Surrogate-model predictions

We ran surrogate hybrid DFT (HSE06) on Hf on Al's site next to interstitial Cu in α-Al2O3 (space group R-3c) (remark: shallow levels aren't counted) and found that its (0/-) defect level above the top of the valence band is 7.28 eV. When the complex formed by an Al-for-Hf substitution and a vacant Hf site in o-hafnium(IV) oxide (space group Pca2_1, #29) is calculated with estimated hybrid DFT (HSE06) (remark: shallow levels aren't counted), the (3-/5-) defect level above the top of the valence band is 2.24 eV.